ML-r2SCAN meta-GGA predicts that a-Mo-Hf (41 at.% Hf, balance Mo) (remark: a learned potential made the glass; the modulus is about 15% above a fully relaxed glass's) has an elastic modulus (E) of 116 GPa. ML-r2SCAN+rVV10 predicts that melt-quenched amorphous Hf-P-O (cation ratio Hf:P = 93:7) (remark: a learned potential made the glass) has an elastic modulus (E) of 141 GPa. ML-r2SCAN meta-GGA gives a-Fe-Hf-B (11 at.% Hf and 9 at.% B, balance Fe) (remark: a learned potential made the glass; the modulus is about 15% above a fully relaxed glass's) an elastic modulus (E) of 140 GPa. ML-r2SCAN+rVV10 gives amorphous Sn45Zn45W10 oxide (remark: a learned potential made the glass) an elastic modulus (E) of 106 GPa. ML-r2SCAN+rVV10 predicts that melt-quenched amorphous niobium lanthanum oxide (Nb0.59La0.41O2.09) (remark: a learned potential made the glass) has an elastic modulus (E) of 75 GPa. ML-r2SCAN+rVV10 gives Al0.82Si0.13Zr0.05OxNy glass (N/(N+O) = 0.46) (remark: a learned potential made the glass) an elastic modulus (E) of 190 GPa. ML-r2SCAN+rVV10 gives amorphous Mg64Hf36 oxide (remark: a learned potential made the glass) an elastic modulus (E) of 137 GPa. ML-r2SCAN meta-GGA gives a-Co-Si-P-Fe (9 at.% Si, 3 at.% P and 1 at.% Fe, balance Co) (remark: a learned potential made the glass; the modulus is about 15% above a fully relaxed glass's) an elastic modulus (E) of 161 GPa. ML-r2SCAN+rVV10 predicts that amorphous C16H55Si29 at 2.326 g/cm³ (remark: a learned potential made the glass) has an elastic modulus (E) of 127 GPa. ML-r2SCAN+rVV10 predicts that amorphous Ge56Se44 (remark: a learned potential made the glass) has an elastic modulus (E) of 37.0 GPa. ML-r2SCAN+rVV10 gives amorphous tantalum phosphorus bismuth oxide (P/(Ta+P+Bi) = 0.24, Bi/(Ta+P+Bi) = 0.14) (remark: a learned potential made the glass) an elastic modulus (E) of 72 GPa. ML-r2SCAN+rVV10 predicts that melt-quenched amorphous Fe-H (11 at.% H, balance Fe, mass density 2.841 g cm⁻³) (remark: a learned potential made the glass) has an elastic modulus (E) of 246 GPa. ML-r2SCAN+rVV10 predicts that melt-quenched amorphous Se-Ga-Ge (36 at.% Ga and 6 at.% Ge, balance Se) (remark: a learned potential made the glass) has an elastic modulus (E) of 36.7 GPa. ML-r2SCAN+rVV10 predicts that amorphous Sn74Al16Zn10 oxide (remark: a learned potential made the glass) has an elastic modulus (E) of 132 GPa. ML-r2SCAN+rVV10 gives amorphous Zr68B27Si5 oxynitride with 81% N (remark: a learned potential made the glass) an elastic modulus (E) of 153 GPa. ML-r2SCAN meta-GGA predicts that a-Fe-Ni-P (19 at.% Ni and 9 at.% P, balance Fe) (remark: a learned potential made the glass; the modulus is about 15% above a fully relaxed glass's) has an elastic modulus (E) of 141 GPa.